compound & theory & remark & result \\
\hline
amorphous La0.8Er0.2O1.09N0.27 on InAs & ML-r²SCAN with hybrid band edges & a learned potential made the glass; this method failed a lab check; 4f levels left out & conduction band offset (CBO, La₀.₈Er₀.₂O₁.₀₉N₀.₂₇ relative to InAs) 2.46 eV \\
amorphous Si0.8Ca0.2O1.8 on GaN & ML-r²SCAN with hybrid band edges & a learned potential made the glass; this method failed a lab check & conduction band offset (CBO, Si₀.₈Ca₀.₂O₁.₈ relative to GaN) 3.57 eV \\